Estimates, from a fitted model

For each compound: ML-estimated static dielectric constant; ML-estimated modulus of rigidity [GPa]
Ni2SiS4 11 40.5
RbGdPdO3 12 47.3
rhombohedral Rb0.06Ag0.94AuO2 (rubidium silver gold oxide) (R-3m) 9 19.0
Ca4PrB3Se10 12 18.5
Hf3Hg2Pb3S11 (hafnium mercury lead sulfide) 60 23.5
Ca2Yb3H3Br10 7.7 14.0
Ba2B2O5 (P-1) 9 20.7
Ca0.6Sr0.4F2 7.3 37.8
LaTaGeO6 28 62
triclinic V2PtTe2O10 (P-1) 25 38.5
Sr2Zn(BO3)2 10 41.0
BeHIO4 6.8 21.9
tantalum pentaiodide 7.6 7.1
Rb2PbCr2S8 (rubidium lead chromium sulfide) 11 11.0
BaScTa3Bi2O13 130 70
La2MgZrO6 (lanthanum magnesium zirconium oxide) 26 80
CdNaNbO4 (P4322) 13 39.7
Zn0.96Mn0.04S (zinc manganese sulfide) 9 31.8
Sr0.08Ni0.92O (strontium nickel oxide) 12 87
MgP2O6 5.6 52
HoN3Ni 19 86
MgAlSiO4(OH) 7.2 88
orthorhombic Ge2As2O (Cmc21) 13 21.0
KGe3HO7 8 37.8